According to ML-r2SCAN+rVV10, CaSnSe₂ [P2₁/m] has an average electron effective mass of 0.204 mₑ. According to ML-r2SCAN+rVV10, Mg₂GeBr₆ [P3̄1m] has an effective mass (holes) of 1.39 mₑ. At the ML-r2SCAN level, WZr2Sb [Cmmm] shows a Drude plasma frequency calculated with r2SCAN of 3.84 eV. At the ML-r2SCAN+rVV10 with HSE06 band edges level, the spinel-structured ZnGa₂O₄ (001)/Na (110) interface shows a ΦBn of 0.10 eV. At the ML-r2SCAN level, a neutral oxygen-site vacancy in Ba₂ScNbO₆ [P2₁/c] (O-rich) shows a ΔEf of 6.58 eV. At the ML-r2SCAN level, the (101̄0) surface plane of CrFeSb₂ [P3̄m1] shows a vacuum work function of 4.78 eV. At the ML-r2SCAN+rVV10 level, MgCoTeS3 [Fdd2] (remark: without LO-TO splitting) shows a highest optical phonon frequency at Γ of 361 1/cm. At the ML-PBEsol level, Y2ZrPd3Al3 [F-43m] shows an estimated Eg of 0.00 eV. At the ML-r2SCAN level, the (100) surface plane of Fe₃(AsO₄)₂ [P2₁/c] shows a γ_surf of 0.53 J m-2. At the ML-r2SCAN+U level, MgZnCo₄As₄H₄O₂₀ [P1̄] (remark: without LO-TO splitting) shows a highest optical phonon frequency at Γ of 3541 1/cm. At the ML-HSE06 + SOC level, the InₓAl₁₋ₓAs (x = 0.25)/In₀.₈₁₂₅Al₀.₁₈₇₅P₀.₆₈₇₅Sb₀.₃₁₂₅ heterojunction (substrate: InP(110)) (remark: this method failed a lab check) shows an Ev(first layer) - Ev(second layer) of -0.48 eV. At the ML-r2SCAN+rVV10 level, the (001) surface of TlYP2Se6 [P21] shows an E_vac − E_VBM of 5.50 eV. According to ML-r2SCAN, dilute-limit Zn incorporation in Cu (copper) [I4₁/amd] has an impurity solution energy relative to its pure element of -0.24 eV. According to an ML model of a learned potential, amorphous Si₅₄Se₄₁Ge₅ has a mass density (ρ) of 3.38 g cm⁻³. According to ML-r2SCAN+rVV10, the (100) surface of GeCF8 [P-43m] has a γ_surf of 0.06 J m-2. At the ML-r2SCAN+rVV10 level, MgV₇Br₁₆ [Cmme] shows an average electron effective mass of 6.8 mₑ. According to ML-r2SCAN with hybrid band edges, the a-Nd₀.₅Zr₀.₅O₁.₅N₀.₁₇/4H-SiC heterojunction (remark: a learned potential made the glass; this method failed a lab check; 4f levels left out) has an Ec(insulator) - Ec(semiconductor) of 0.13 eV. According to ML-r2SCAN with HSE06 band edges, F on O's site in Cu2WO4 [P-1] (in the growth that favours it most) (remark: further charges may be stable) has a defect formation energy E^f for a mid-gap Fermi level of 1.21 eV. According to ML-r2SCAN, KBe₄P₃ [Cmcm] has an isotope-pure κph at T = 300 K, averaged over directions (BTE, r2SCAN) of 9.0 W/m·K. At the ML-r2SCAN level, the S impurity in Pt at T = 600 K shows a GB segregation free energy of -1.21 eV. At the ML-r2SCAN level, Y14Hf7Ga7SiC7 [Cm] shows a plasma energy of 1.70 eV. At the ML-r2SCAN+rVV10 with HSE06 band edges level, the Co₃O₄ (111) [Fd3̄m]/ZnTe (110) [F4̄3m] heterojunction shows an Ev(film) - Ev(substrate) of -1.26 eV. According to ML-r2SCAN with HSE06 band edges, a film of AuCu on InAs (001) (remark: this method failed a lab check) has a ΦBn of -0.32 eV. According to ML-r2SCAN, Zr₂ScZn₇Ni₆Pt [I4mm] has an estimated Eg of 0.00 eV. According to ML-r2SCAN, the (101) surface plane of MnFeAl₂ [I4/mmm] has a vacuum work function of 4.06 eV. According to ML-r2SCAN+rVV10, Ba3Sc4Se2S2 [R-3m] has a shear modulus of 22.7 GPa. According to ML-r2SCAN, amorphous Si₀.₉₈Ca₀.₀₂OxNy (N/(N+O) = 0.67) (remark: a learned potential made the glass) has a low-frequency dielectric constant of 7.30. At the ML-r2SCAN+rVV10 level, MgTaAg₂Cl₇ [Fd3̄m] (remark: without LO-TO splitting) shows a highest optical phonon frequency at Γ of 348 1/cm. At the ML-r2SCAN+rVV10 level, amorphous Si₀.₇₂Y₀.₂₇Al₀.₀₁OxNy (N/(N+O) = 0.15) (remark: a learned potential made the glass) shows an elastic modulus (E) of 97 GPa. According to ML-r2SCAN, the (101̄4) surface plane of Rb₅Pt₃ [P6₃/mmc] has a vacuum work function of 2.00 eV. At the ML-r2SCAN level, a film of Ti₂Pd₃ on CdSe (101̄0) shows a specific interface energy γi of 0.25 J m-2. According to ML-r2SCAN+rVV10 with HSE06 band edges, antimonene monolayer on an Au (100) electrode (remark: this method failed a lab check) has a ΦBn of 0.79 eV.